Rough figures, taken from calculations and perturbed at random.

If you need the conduction band offset (top layer relative to the bottom layer) for a vertical TiNBr/ZnPS3 heterostructure of monolayers, approximate r2SCAN+rVV10 with HSE06 band edges gives -2.10 eV.
Note that the approximate r2SCAN+rVV10 with HSE06 band edges conduction band offset (top layer relative to the bottom layer) for In2Se3-tet on HfS2 is 0.9 eV.
For a vertical BiBrTe/TiNBr heterostructure of monolayers, the conduction band offset (top layer relative to the bottom layer) at the approximate r2SCAN+rVV10 with HSE06 band edges level of theory is about 0.63 eV.
Our approximate r2SCAN+rVV10 with HSE06 band edges estimate of the conduction band offset (top layer relative to the bottom layer) for a vertical SnS2/SbI3 heterostructure of monolayers is -1.1 eV.
With exchange and correlation described by approximate r2SCAN+rVV10 with HSE06 band edges, the conduction band offset (top layer relative to the bottom layer) for a vertical GaS/ZrS3 heterostructure of monolayers is about 1.0 eV.
Approximate r2SCAN+rVV10 with HSE06 band edges conduction band offset (top layer relative to the bottom layer) for a vertical YOI/In2Se3-tet heterostructure of monolayers: about 1.7 eV.
Based on approximate r2SCAN+rVV10 with HSE06 band edges, the conduction band offset (top layer relative to the bottom layer) for a vertical HfNBr/MoSi2N4 heterostructure of monolayers is estimated at -0.37 eV.
We consider a vertical SnSe2/MoSi2N4 heterostructure of monolayers, for which the approximate r2SCAN+rVV10 with HSE06 band edges conduction band offset (top layer relative to the bottom layer) is -0.7 eV.
For the conduction band offset (top layer relative to the bottom layer) of a vertical MoTeS/CdI2 heterostructure of monolayers, approximate r2SCAN+rVV10 with HSE06 band edges yields -0.7 eV.
The approximate r2SCAN+rVV10 with HSE06 band edges number for the conduction band offset (top layer relative to the bottom layer) of a vertical PtSeS/PbFI heterostructure of monolayers is about -0.48 eV.
In this work, the conduction band offset (top layer relative to the bottom layer) for a vertical SnS/In2Se3-oct heterostructure of monolayers (remark: unreliable, as it has next to no gap) at the approximate r2SCAN+rVV10 with HSE06 band edges level is about 1.58 eV.
This section concerns a vertical BN/MoSi2N4 heterostructure of monolayers, whose conduction band offset (top layer relative to the bottom layer) in approximate r2SCAN+rVV10 with HSE06 band edges is 2.29 eV.
The conduction band offset (top layer relative to the bottom layer) obtained with approximate r2SCAN+rVV10 with HSE06 band edges for a vertical W0.25Mo0.75Se2/WTeS heterostructure of monolayers is 0.58 eV.
